Machine-learning estimates, not calculations

{"compound": "cubic ScPtSb(100)/hexagonal CrSi2(10-10) junction", "method": "estimated r²SCAN+rVV10", "ideal work of separation [J/m^2]": 2.56}
{"compound": "tetragonal Ta3B2(100)/trigonal Pd3P2S8(0001) junction", "method": "estimated r²SCAN+rVV10", "remark": "this method failed a lab check: work of separation", "ideal work of separation [J/m^2]": 2.41}
{"compound": "tetragonal InGaAs2(100) [zincblende (110)]/trigonal BaMg2Bi2(0001) junction", "method": "estimated r²SCAN+rVV10", "ideal work of separation [J/m^2]": 0.79}
{"compound": "cubic Na(111)/rhombohedral RbHoO2(0001) junction", "method": "estimated r²SCAN+rVV10", "remark": "this method failed a lab check: work of separation", "ideal work of separation [J/m^2]": 0.24}
{"compound": "Fm-3m Li3Sb(100) on Pnma BeAl2O4(010)", "method": "estimated r²SCAN+rVV10", "ideal work of separation [J/m^2]": 1.67}
{"compound": "P-3m1 Ta2C(0001) on P4/mmm MnAl(201)", "method": "estimated r²SCAN+rVV10", "ideal work of separation [J/m^2]": 4.07}
{"compound": "cubic LuRh2(110)/trigonal Cs2PtC2(10-10) junction", "method": "estimated r²SCAN+rVV10", "remark": "this method failed a lab check: work of separation", "ideal work of separation [J/m^2]": 0.82}
{"compound": "orthorhombic CsCuO(110)/trigonal Ba5Ta4O15(0001) junction", "method": "estimated r²SCAN+rVV10", "ideal work of separation [J/m^2]": 0.62}
{"compound": "tetragonal TaP(001)/cubic Ti2C(111) junction", "method": "estimated r²SCAN+rVV10", "ideal work of separation [J/m^2]": 4.87}
{"compound": "hexagonal Os(10-10)/cubic LaBi(100) junction", "method": "estimated r²SCAN+rVV10", "ideal work of separation [J/m^2]": 2.55}
{"compound": "cubic YPt3(100)/tetragonal CaWO4(001) junction", "method": "estimated r²SCAN+rVV10", "remark": "this method failed a lab check: work of separation", "ideal work of separation [J/m^2]": 1.07}
{"compound": "W(110) (Im-3m)/tetragonal ZnF2(100) junction", "method": "estimated r²SCAN+rVV10", "remark": "this method failed a lab check: work of separation", "ideal work of separation [J/m^2]": 2}